Ho2CuS2O12H4 (P2_1/c, No. 14), at 300 K by ML-r2SCAN meta-GGA -> LTC along the c-axis 2.01 W/m-K
ZnTeSbP (I2_12_12_1, No. 24), at 300 K by ML-r2SCAN+rVV10 -> LTC along the c-axis 3.25 W/m-K
BiAgO2 (R-3m, No. 166), at 300 K by ML-r2SCAN meta-GGA -> LTC along the c-axis 4.4 W/m-K
Ca18Fe2Co3PtO24 (P4/mmm), at 300 K by ML-r2SCAN+U -> LTC along the c-axis 5.7 W/m-K
Ti3Li6NaAsO12 (I-42d, No. 122), at 300 K by ML-r2SCAN meta-GGA -> LTC along the c-axis 3.08 W/m-K
Ba3DyRhO6 (R-3c), at 300 K by ML-r2SCAN meta-GGA -> LTC along the c-axis 7.5 W/m-K
AgCoO2 (Aem2, No. 39), at 300 K by ML-r2SCAN+rVV10 -> LTC along the c-axis 17.1 W/m-K
MoSc2N4 (Pnma, No. 62), at 300 K by ML-r2SCAN meta-GGA -> LTC along the c-axis 10.6 W/m-K
BiCeBa3S6 (R-3c, No. 167), at 300 K by ML-r2SCAN+rVV10 -> LTC along the c-axis 1.66 W/m-K
orthorhombic inverse perovskite Sr3SiO, at 300 K by ML-r2SCAN+rVV10 -> LTC along the c-axis 2.32 W/m-K
FeYO3 (R3c, No. 161), at 300 K by ML-r2SCAN+U -> LTC along the c-axis 6.9 W/m-K
CuSiO5P (Pnma, No. 62), at 300 K by ML-r2SCAN+U -> LTC along the c-axis 3.30 W/m-K
Cr5O12 (P4/mnc), at 300 K by ML-r2SCAN meta-GGA -> LTC along the c-axis 2.67 W/m-K
AcMnO4 (P-6c2, No. 188), at 300 K by ML-r2SCAN+U -> LTC along the c-axis 5.1 W/m-K
Li6Mg5Ga3Po6Sb3Pb (P3m1), at 300 K by ML-r2SCAN+rVV10 -> LTC along the c-axis 0.95 W/m-K
Mn2SiP4O14 (C2/c, No. 15), at 300 K by ML-r2SCAN+U -> LTC along the c-axis 2.13 W/m-K